# Output of a DFT surrogate

According to ML-r²SCAN+U and HSE06, MnGa7Si8O28 (space group P1, #1) has a static dielectric constant of 8.
At the ML-r²SCAN level, a neutral vacant Y site (Va_{Y}) in Gd3YO7 (space group P-1, #2) (yttrium-rich environment) shows a formation energy of 13.5 eV.
According to ML-r²SCAN+rVV10, NbIr(110) on a rhombohedral Al2O3(0001) substrate (remark: this method failed a lab check) has an ideal work of separation of 2.1 J m-2.
At the ML-r²SCAN+rVV10 level, the (001) surface of Si2O3S (space group P2_1, #4) shows an ionization energy of 7.2 eV.
According to ML-HSEsol, CuNaBr2 (space group P1, #1) has a predicted E_gap of 3.2 eV.
At the ML-r²SCAN with HSE06's shift level, amorphous Si42Ba29Zr16Fe13 oxide (remark: a learned potential made the glass; this method failed a lab check) shows a predicted optical band gap Eg from the Tauc plot of 5.0 eV.
According to ML-r²SCAN+rVV10, amorphous Al44Sr32As24 oxide (remark: a learned potential made the glass) has a ΔEf of -2.9 eV per atom.
At the ML-r²SCAN level, the (001) surface of Rb2Ge3Se4 (space group Fmmm, #69) shows an ionization energy of 3.8 eV.
At the ML-r²SCAN level, Fe4Pd10Pt8I5 (space group I4/mmm, #139) shows a room-temperature resistivity of 47 micro-ohm cm.
At the ML-r²SCAN level, SrHgBr4 (space group I4_1/a, #88) shows a predicted E_gap of 2.5 eV.
At the ML-r²SCAN level, La3Li4Au2 (space group C2/m, #12) shows a bulk modulus K of 35 GPa.
At the ML-r²SCAN level, the (10-14) surface of NaBa3Pt8 (space group R3m) shows a specific surface energy of 1.1 J m-2.
At the ML-r²SCAN+rVV10 level, Cs2HfTe3 (space group P2_1/c, #14) shows a conduction-band effective mass of 0.8 mₑ.
According to ML-HSE06, a F-on-Sb antisite defect (F_{Sb}) in Ca4Zn2Sb3F3 (space group P6_3mc, #186) (remark: further charges may be stable) has a (+/0) CTL above the VBM of 0.3 eV.
At the ML-r²SCAN level, Ga3Cu deposited on amorphous HfO2, with 4.5 interfacial O atoms per nm² (remark: a learned potential made the glass) shows a work of adhesion Wad for rigid separation of 2.6 J m-2.
At the ML-HSE06 level, Cu3Si3Ag6Pb4S18 (space group P3m1) shows a heat of formation of -0.4 eV per atom.